formula, symmetry, system, functional, remark, result
iridium(111) on top of barium oxide (001) (rock salt structure), -, -, ML-r²SCAN+rVV10, this method failed a lab check, work of separation 1.0 J m-2
triclinic K2Mg(ReO3)2·2H2O, P-1, -, ML-r²SCAN+rVV10, -, predicted energy band gap 2.3 eV
Na6Be2GeClF11, P213, -, ML-r2SCAN, -, modulus of rigidity (G) 18 GPa
CaIn2Se4, R-3m, -, ML-r²SCAN+rVV10, -, E_form -1.1 eV/atom
Li4BaSrCaSi2N6, C2, (112) surface, ML-r2SCAN, -, surface energy per unit area 0.9 J m-2
trigonal Ni2GaGe2, P-3m1, (0001) surface plane, an ML model of the study of adsorption in HSE06+D4 (starting from r²SCAN's structures), -, ΔE_ads of H (HSE06-D4) 0.0 eV
triclinic LiCoBO3, P-1, -, ML-r2SCAN, -, bulk modulus B0 90 GPa
cubic calcium oxide (100)/rhombohedral bismuth(01-12) junction, -, -, ML-r²SCAN+rVV10, this method failed a lab check, work of separation 0.4 J m-2
hexagonal PtB2 (platinum diboride), P6/mmm, (10-11) surface plane, ML-r2SCAN, -, r²SCAN adsorption energy of N -0.4 eV
monoclinic CrPO3, C2/m, -, ML-HSE06, -, predicted energy band gap 2.6 eV
1L tungsten disulfide supported on antimony(0001), -, -, ML-r²SCAN+rVV10, -, unrelaxed W_sep 0.3 J m-2
rhombohedral Ag3AuSe2, R32, -, ML-r2SCAN, -, average electron effective mass 0.3 m0